Surrogate-model predictions

formula & method & remark & work of separation [J/m²] \\
\hline
P42/mmc PtS(110) on I4/m CsAgO(100) & surrogate r²SCAN+rVV10 & - & 0.86 \\
tetragonal Fe$_{2}$B(101) on top of tetragonal AgLaOS(001) & surrogate r²SCAN+rVV10 & this method failed a lab check: work of separation & 1.89 \\